Estimated by a model fitted to DFT

Nb3Te(100) covered by ZrS(001) by estimated r2SCAN+rVV10 → work of separation 2.1 J/m²
Y3Ge4(001) covered by Co2FeAl(110) by estimated r2SCAN+rVV10 → work of separation 2.7 J/m²
ScSb(100) covered by TiGe2(001) by estimated r2SCAN+rVV10 → work of separation 1.5 J/m²
P-6m2 WC(10-10) on Fm-3m BaSe(100) by estimated r2SCAN+rVV10 (remark: this method failed a lab check: work of separation) → work of separation 0.8 J/m²
PtP2(100) covered by SrTiO3(100) by estimated r2SCAN+rVV10 → work of separation 1.2 J/m²
Fm-3m PtIn2(111) on Pnma Ir2Si(100) by estimated r2SCAN+rVV10 → work of separation 2.6 J/m²
ThN(100) covered by CoSi2(110) by estimated r2SCAN+rVV10 → work of separation 2.6 J/m²
interface between Al(001) and CaF2(111) by estimated r2SCAN+rVV10 (remark: this method failed a lab check: a work of adhesion's change between two substrates) → work of separation 0.3 J/m²
PrH2(111) covered by PaAs(100) by estimated r2SCAN+rVV10 → work of separation 1.4 J/m²
Fddd TiSi2(001) on Imma BaPbO3(001) by estimated r2SCAN+rVV10 (remark: this method failed a lab check: work of separation) → work of separation 3.7 J/m²
MnTe(10-12) covered by Al(110) by estimated r2SCAN+rVV10 (remark: this method failed a lab check: work of separation) → work of separation 0.8 J/m²
TmIn3(100) covered by Cu3Au(111) by estimated r2SCAN+rVV10 → work of separation 2.4 J/m²